Crystal, Symmetry, System, Functional, Specific surface energy [J m⁻²]
KOsBeH7, P-1, (100) surface, ML-r²SCAN, 0.14
cubic V₂ZnO₄ (100), No. 227, -, ML-r²SCAN, 1.52
tetragonal Ca₄Cd₃Ge (114), No. 139, -, ML-r²SCAN, 0.72
triclinic Ga₇WSi₈O₂₈ (02-1), No. 1, -, ML-r²SCAN, 1.07